# Values estimated by a neural network (not calculations)

When Er deposited on GaN(10-10) is calculated with ML-r2SCAN, the interfacial energy per unit area (γ_int) is -3.1 J m⁻².

We ran ML-r2SCAN on ScCu deposited on H-terminated diamond(111) and found that its interfacial energy per unit area (γ_int) is 0.3 J m⁻².

We ran ML-r2SCAN on LaZn4 deposited on Ge(110) and found that its interfacial energy per unit area (γ_int) is 0.2 J m⁻².

We ran ML-r2SCAN on YRh2 deposited on Ge(110) and found that its interfacial energy per unit area (γ_int) is 0.0 J m⁻².

We ran ML-r2SCAN on NbN deposited on ZnO(0001) and found that its interfacial energy per unit area (γ_int) is -1.8 J m⁻².

When PtZn on InP(001) is calculated with ML-r2SCAN, the interfacial energy per unit area (γ_int) is 0.8 J m⁻².

We ran ML-r2SCAN on MgIn deposited on GaN(0001) and found that its interfacial energy per unit area (γ_int) is 0.7 J m⁻².

We ran ML-r2SCAN on CuSe2 deposited on c-BN(110) and found that its interfacial energy per unit area (γ_int) is 3.2 J m⁻².

We ran ML-r2SCAN on Hf2Cu deposited on BP(001) and found that its interfacial energy per unit area (γ_int) is 0.5 J m⁻².

We ran ML-r2SCAN on VIr deposited on GaN(0001) and found that its interfacial energy per unit area (γ_int) is 1.1 J m⁻².

We ran ML-r2SCAN on YRh on InGaP2(110) and found that its interfacial energy per unit area (γ_int) is -0.6 J m⁻².

We ran ML-r2SCAN on Ti2Ga deposited on CdZnTe2(001) and found that its interfacial energy per unit area (γ_int) is 0.5 J m⁻².